Formula; Symmetry; Case; Functional; Remark; Result
Y3PbI2Br; P21; -; ML-r²SCAN+rVV10; -; phonon cutoff frequency 191 cm⁻¹
Ta2CrGe; P42/mmc; -; ML-r2SCAN; -; product of resistivity and electron mean free path along the most favourable axis 25.5 ×10⁻¹⁶ Ω m²
Ag2Al2Te3Se; C2; Ag vacancy; ML-HSE06; further charges may be stable; (0/-) level's depth below the conduction band minimum 2.05 eV
TeFeAgGe2; I-4m2, #119; -; ML-r2SCAN; -; C33 100 GPa
Mg3Zr14Al6In6Ag7; I-4m2; -; ML-r2SCAN; -; absorption cross section per particle volume (C_abs/V) for a small sphere immersed in water, 700 to 1350 nm 4.45 μm²/μm³
palladium lead telluride Pd8PbTe2; C2/m, #12; -; ML-r2SCAN; -; interband imaginary permittivity ε″ at 1.5 eV 25.3
Zn2NiV3O8; C2; -; ML-r²SCAN+U and HSE06; -; integrated intensity of the strongest infrared absorption band 1888 km/mol
CdTe; Pmmn; -; ML-r²SCAN+rVV10 shifted to the HSE06 gap; -; n(0) 2.67